A fitted model's guesses for possibly hypothetical materials (not simulated directly).

[ML-r²SCAN] tetragonal Ac-La-Pt compound AcLaPt2 (P4/mmm): hyperbolic bandwidth = 0.000 eV
[ML-r²SCAN] tetragonal terbium magnesium selenide Tb5MgSe8 (I-4): hyperbolic bandwidth = 0.001 eV
[ML-r²SCAN] hexagonal Ti-Zn-Cr-Ni compound Ti3ZnCr7Ni21 (P-6m2): hyperbolic bandwidth = 0.000 eV
[ML-r²SCAN] orthorhombic scandium rhodium telluride Sc3Rh2Te3 (Cmcm): hyperbolic bandwidth = 0.000 eV